ML-r²SCAN+rVV10 gives Fm-3m SrO(100) on Fm-3m Cu(111), fit 4 (remark: this method failed a lab check) a work of separation of 0.99 J/m².